Neither calculated nor measured, every value below is a machine-learned model's estimate of what the named method would find. Some random noise has been added.

For the Be-H pair (Be_{In}–H_{i}) in CuAu-type In0.5Ga0.5As (atomically ordered alloy), the binding energy (positive if they attract) (between neutral defects) at the ML-predicted HSE06 level of theory is 1.5 eV.
For reference, the ML-predicted r2SCAN interfacial segregation energy for the YSi/Ge (100) interface with Ti at an interstitial site (remark: an idealized interface) is about -1.9 eV.
In ML-predicted HSE06, the binding energy of the complex (neutral defects, positive if bound) associated with the Cl(i)-S(i) complex in alpha-aluminium oxide is about 2.0 eV.
The table lists the ML-predicted HSE06 E_bind (energy cost of separating the pair) for neutral defects for a W substitutional paired with Mn in an interstitial position in diamond-cubic Ge (Fd-3m, No. 227) as about 2.3 eV.
If ML-predicted r2SCAN is used for Rh (001) in contact with SiC (101̄0) (4H structure) across an interface containing 8.6 atoms of O per square nanometre (remark: not checked against measurements), the resulting impurity-modified work of separation is 2.0 J m⁻².
Q: What is the ML-predicted r2SCAN+rVV10 impurity-modified work of separation for Bi (0001) in contact with Ta-terminated TaB₂ (0001) (aluminium diboride structure) across an interface containing F at a dose of 9.7e14 cm^-2 (remark: this method has passed no lab check, and failed one on pairs that react)? A: 0.6 J m⁻².
Turning to the defect in Si (silicon) made by adding the N interstitial to a dopant-vacancy complex of composition As3V, the ML-predicted HSE06 attachment energy (one extra neutral interstitial joining a neutral cluster, positive if bound) amounts to about 1.6 eV.
Modelling an interstitial H atom trapped by the vacancy-centred Bi4V cluster in α-Ge with ML-predicted HSE06, one finds that the capture energy (drop in energy on adding one neutral interstitial to the neutral cluster) is about 0.4 eV.
[ML-predicted HSE06] The pair binding strength (energy by which the neutral pair lies below its separate neutral constituents) for an added Mo atom on top of the layer directly beside Cl occupying one S site in MoS₂ monolayer is about 2.2 eV.
We consider the Crᵢ–Nᵢ center in Si (elemental silicon), for which the ML-predicted HSE06 association energy for neutral pair from neutral constituents (isolated defects minus complex) is 1.8 eV.
Turning to the Na (110)/SnO (001) (litharge structure) stack with C at 3.5 atoms per nm² between the layers (remark: not checked against measurements), the ML-predicted r2SCAN work of adhesion (energy per area to part the interface into relaxed surfaces, leaving the impurity where the energy is lower) amounts to 0.0 J m⁻².
For an interstitial Li atom paired with a La-for-Ti substitution in rutile TiO2 (P42/mnm), we find the ML-predicted HSE06 pairing energy (> 0 is attractive) for neutral pair from neutral constituents to be 3.2 eV.
If ML-predicted r2SCAN is used for an interface holding 1.15 ML of Cl between Au (001) and TiSi (110) (FeB structure) (remark: not checked against measurements), the resulting relaxed separation work (lower of the values for leaving the impurity on the film or on the substrate) is 0.6 J m⁻².
The predicted trapping energy (energy released when the neutral cluster binds one more neutral interstitial) for a cluster of one B substituted next to a vacancy in diamond-cubic germanium (Fd-3m) with an extra Cu atom between lattice sites attached, using ML-predicted HSE06, is about 3.5 eV.
Here the association energy (isolated defects minus complex) for neutral pair from neutral constituents for a W–N defect pair (W_i–N_O) in rhombohedral perovskite lanthanum aluminium oxide is given by ML-predicted HSE06 as 4.3 eV.
Going by ML-predicted r2SCAN, the interface segregation energy (lowest-energy interface site minus semiconductor bulk site) for Au at an interstitial site sitting between the Ba (bcc) film and the Si (100) surface (remark: an idealized interface) should be about -4.3 eV.
